Estimates, from a fitted model

# ML-estimated band gap [eV]; ML-estimated shear modulus [gigapascals]
Cu1.73Ag0.27ZnSnS4 is 1.49 28
InCo₀.₉₅Ni₀.₀₅Ag₂F₇ is 3.40 20
RbHgInSe₃ (Cmcm, #63) is 2.06 11
Rb2WN8 is 3.47 11
CsRb(PS₄)₂ is 3.01 7.1
Dy12Ga3AgSb4S29 is 2.04 31
GaCuSiSe4 is 2.38 27
Ge₀.₆₁Sn₀.₃₉Se is 0.96 17